Rough figures, taken from calculations and perturbed at random

With approximate DFT-HSE06, we obtain for Al on Hf's site next to Ta on Hf's site in HfO2 (Pca21) a (−1/−2) CTL above the VBM of 5.54 eV.
With approximate DFT-HSE06, we obtain for a pair made of a vacant O site and a Ca-for-Al substitution in sapphire (Al2O3) a (0/−1) CTL above the VBM of 5.18 eV.
With approximate DFT-HSE06, we obtain for a pair made of a vacant In site and a Si-for-In substitution in bixbyite In2O3 (remark: the host may rearrange around Si_In–v_In(+3); the host may rearrange around Si_In–v_In(+2)) a (+3/+2) CTL above the VBM of 0.3 eV.
With approximate DFT-HSE06, we obtain for Mg on Si's site next to interstitial F in 4H-SiC (P63mc) a (+1/0) CTL above the VBM of 0.97 eV.
Calculations on F on O's site next to Ti on Hf's site in HfZrO4 (Pc) (an ordered alloy) with approximate DFT-HSE06 yield a (+1/0) CTL above the VBM of 4.21 eV.
Calculations on Li on Al's site next to Ti on Al's site in wurtzite AlN (P63mc) with approximate DFT-HSE06 yield a (−1/−2) CTL above the VBM of 5.11 eV.
With approximate DFT-HSE06, we obtain for a pair made of a vacant Y site and a Si-for-Y substitution in cubic Y2O3 (remark: Si_Y–v_Y(+2) can rearrange into a lower defect; the host may rearrange around Si_Y–v_Y(+2); a lower state of Si_Y–v_Y(+2) may be missing; the host may rearrange around Si_Y–v_Y(+1)) a (+2/+1) CTL above the VBM of 0.84 eV.
With approximate DFT-HSE06, we obtain for a pair made of H in an interstitial position and a S-for-O substitution in alpha-quartz SiO2 (P3_221) a (+1/−1) CTL above the VBM of 4.37 eV.
Calculations on O on C's site next to S on C's site in C (Fd-3m) with approximate DFT-HSE06 (remark: O_C–S_C(0) has rearranged away from the named sites) yield a (+1/0) CTL above the VBM of 1.98 eV.